Estimates, from a fitted model

For each compound: ML-estimated lattice parameter [Å]; ML-estimated Debye temperature θ_D [K]
BaClBr0.05F0.95 (P4/nmm, No. 129) | 4.484, 248
K6Sr2MnH24Mo6O36 (R-3m) | 8.99, 302
Ga0.362Al0.362Ge0.356Ni2.92 (Pm-3m) | 3.866, 423
Gd2SiBr2 (P-3m1, No. 164) | 4.126, 202
Sb0.52Y0.48 (R-3m, No. 166) | 5.779, 272
copper stannate (CuSnO3) (R-3, No. 148) | 5.201, 391
NiYbSi (P63mc, No. 186) | 4.525, 277
PdP2Pb5 (P63/mmc, No. 194) | 6.237, 143
Cu4MnYb (F-43m, No. 216) | 6.73, 277
Si0.98Ge0.02O2 (P3121) | 5.105, 559
EuGa1.88Al0.12P2 (P63/mmc, No. 194) | 4.208, 325
Bi3RbSr4O (I4/mcm, No. 140) | 8.46, 169
RbHfIO6 (Fd-3m) | 9.03, 313
Cu3B7ClS13 (F-43c, No. 219) | 10.57, 440
Cd0.8Be0.2Te (F-43m, No. 216) | 6.86, 175
Nb2SnC0.95Si0.05 (P63/mmc, No. 194) | 3.261, 363
BaGdPO (R-3m, No. 166) | 4.295, 274
Sn2Fe2CdBa (P-3m1, No. 164) | 5.263, 224
Pd3Cs2Se2 (R-3m, No. 166) | 6.79, 129
Mg2Al11 (Pm-3) | 5.524, 437
HgAl3 (Pm-3n, No. 223) | 5.324, 273
Zr0.9Hf0.1Br3.1 (P63/mcm) | 8.75, 146
RbOs2Se3 (R-3m) | 6.85, 157
Ca2Br2O6F (Fd-3m, No. 227) | 9.04, 319